Estimates, from a fitted model

For each compound: ML-estimated compression modulus [GPa]; ML-estimated energy of formation [eV per atom]; ML-estimated Debye θ [K]; ML-estimated room-temperature thermal conductivity [W/(m K)]; ML-estimated shear modulus μ [GPa]
Ba$_6$C$_2$Ge$_3$SiTi$_3$: 44.7 -0.51 220 1.13 24.6
orthorhombic Ba$_2$H$_2$O$_5$Si (Imm2, #44): 60 -2.7 310 1.76 26.8
BaO$_6$Si$_2$Zn: 75 -3.0 420 2.13 41.5
Al$_{0.85}$Si$_{0.15}$Hg: 65 -0.03 160 18.7 17.1
Gd$_{0.3}$La$_{0.7}$FeO$_3$: 169 -2.8 460 3.58 78
BaPd$_3$S$_4$: 76 -0.9 250 2.00 26.4
Mg$_{1.01}$Zr$_{1.01}$Fe$_{0.01}$Si$_{0.294}$Ge$_{0.686}$O$_5$: 151 -3.1 570 3.23 66
Fe$_2$In$_9$La: 70 -0.19 210 11.7 32.1
Y$_{0.18}$La$_{1.02}$Sr$_{2.7}$RuO$_{7.31}$: 121 -2.8 390 1.57 54
MgPdSe$_2$: 58 -0.8 230 2.74 21.7
tetragonal TlIn$_{0.4}$Ga$_{0.6}$Te$_2$ (I4/mcm, #140): 21.5 -0.41 140 0.451 14.3
Sn$_{0.8217}$Ge$_{0.0083}$V$_{0.155}$S$_2$: 29.9 -0.54 230 1.92 18.3
monoclinic H$_4$OSi$_{10}$ (P2$_1$/c, #14): 36.7 -0.16 440 7.4 25.0
Hf$_{0.4}$Nb$_{0.6}$CoGa: 176 -0.48 370 9.6 86
Ni2P3O9: 93 -2.2 570 5.3 56
B$_2$Cl$_9$Pr$_5$: 39.3 -2.1 230 2.59 17.6
Mn$_5$Si$_{0.42}$P$_{0.58}$B$_2$: 167 -0.43 580 9.3 115
Li$_6$O$_5$Pb: 80 -1.9 520 3.67 54
BaC$_2$CrO$_6$: 66 -2.2 370 2.73 28.0
K2Mg(RuO3)2: 73 -1.7 340 2.89 30.6
ErPdSi: 125 -1.0 290 13.6 59
orthorhombic Ca$_3$NiO$_4$ (Cmmm, #65): 121 -2.7 570 7.2 77
CeCo2Ru2: 158 -0.21 220 14.5 39.4
Si$_3$Yb$_5$: 58 -0.71 230 1.83 33.5